# Surrogate-model predictions for real and hypothetical materials (not first-principles results)

Ga4MgP14 (space group P2/c) by ML-LAK -> predicted smallest valence-to-conduction band separation at the same k-point 1.23 eV
CuSn(LaO3)2 (space group P-1) by ML-HSE06 -> predicted smallest valence-to-conduction band separation at the same k-point 3.47 eV
Re3SBr4I3 (space group P3m1) by ML-HSE06 -> predicted smallest valence-to-conduction band separation at the same k-point 1.97 eV
CsBeAsO4 (space group I-4) by ML-r2SCANh -> predicted smallest valence-to-conduction band separation at the same k-point 6.31 eV
Cd2Ge2AsP3 (space group C2) by ML-HSE06 -> predicted smallest valence-to-conduction band separation at the same k-point 1.36 eV
Ca2MnTl2GaS8 (space group C2/m) by ML-HSE06 -> predicted smallest valence-to-conduction band separation at the same k-point 1.00 eV
magnesium manganese selenide (Mg6MnSe8) (space group Fm-3m) by ML-r2SCAN+rVV10 -> predicted smallest valence-to-conduction band separation at the same k-point 0.54 eV
rubidium calcium manganese oxide (RbCaMnO4) (space group Cmcm) by ML-r2SCAN+U -> predicted smallest valence-to-conduction band separation at the same k-point 2.15 eV
BaIn4Se7 (space group Pbcn) by ML-r2SCAN+rVV10 -> predicted smallest valence-to-conduction band separation at the same k-point 1.72 eV
sodium beryllium sulfide (Na2Be11S12) (space group P-4m2) by ML-r2SCAN -> predicted smallest valence-to-conduction band separation at the same k-point 3.19 eV
magnesium hafnium nitride (MgHfN2) (space group P3m1) by ML-GW (G0W0@r2SCAN) -> predicted smallest valence-to-conduction band separation at the same k-point 4.33 eV
magnesium vanadium sulfide (Mg3VS4) (space group P63/mmc) by ML-r2SCAN+rVV10 -> predicted smallest valence-to-conduction band separation at the same k-point 1.98 eV
radium zinc niobium oxide (Ra3ZnNb2O9) (space group P-3m1) by ML-r2SCAN -> predicted smallest valence-to-conduction band separation at the same k-point 3.45 eV
C6H10ErN3O11P2 (space group C2/c) by ML-HSE06 (remark: 4f levels left out) -> predicted smallest valence-to-conduction band separation at the same k-point 5.25 eV
rhodium indium oxide (Rh4In2O9) (space group P-3c1) by ML-PBE0 -> predicted smallest valence-to-conduction band separation at the same k-point 2.95 eV
Ba4SrCaAl4N8 (space group P-1) by ML-r2SCAN -> predicted smallest valence-to-conduction band separation at the same k-point 2.16 eV
Fe2OS (space group I-42d) by ML-HSE06 -> predicted smallest valence-to-conduction band separation at the same k-point 2.22 eV
Al2Re2Si18C17 (space group P-3m1) by ML-r2SCAN -> predicted smallest valence-to-conduction band separation at the same k-point 1.13 eV
Mg6Te5S (space group C2/m) by ML-r2SCAN+rVV10 -> predicted smallest valence-to-conduction band separation at the same k-point 1.75 eV
potassium manganese molybdenum oxide (K4MnMo4O15) (space group P-3) by ML-HSE06 -> predicted smallest valence-to-conduction band separation at the same k-point 4.04 eV
Ba14Be3V7Ga7TeS37 (space group Cmc21) by ML-r2SCAN+rVV10 -> predicted smallest valence-to-conduction band separation at the same k-point 0.57 eV
Zn2Sn2SbAs3 (space group C2) by ML-HSE06 -> predicted smallest valence-to-conduction band separation at the same k-point 0.51 eV
zirconium ruthenium antimonide (Zr2RuSb2) (space group R3m) by ML-HSE06 -> predicted smallest valence-to-conduction band separation at the same k-point 1.53 eV
K6ZnCd3Sb2P6 (space group Pnma) by ML-HSE06 -> predicted smallest valence-to-conduction band separation at the same k-point 1.43 eV
Cd2SCl2 (space group Ibam) by ML-HSE06 -> predicted smallest valence-to-conduction band separation at the same k-point 3.40 eV
SrSi3O7 (space group Cmcm) by ML-r2SCAN -> predicted smallest valence-to-conduction band separation at the same k-point 5.48 eV
strontium iron lead oxide (Sr8Fe2Pb2O13) (space group C2/c) by ML-HSE06 -> predicted smallest valence-to-conduction band separation at the same k-point 3.46 eV
C12H21NCo (space group P21) by ML-r2SCAN+rVV10 -> predicted smallest valence-to-conduction band separation at the same k-point 1.54 eV
strontium neodymium selenide (SrNd2Se4) (space group Cmcm) by ML-HSE06 (remark: 4f levels left out) -> predicted smallest valence-to-conduction band separation at the same k-point 1.92 eV
Zn3InN3 (space group P63/m) by ML-r2SCAN -> predicted smallest valence-to-conduction band separation at the same k-point 0.33 eV
Ba4Ac2PaTaO12 (space group Pmm2) by ML-r2SCAN+U -> predicted smallest valence-to-conduction band separation at the same k-point 3.72 eV
potassium zinc hydride (KZnH3) (space group P212121) by ML-r2SCAN -> predicted smallest valence-to-conduction band separation at the same k-point 4.49 eV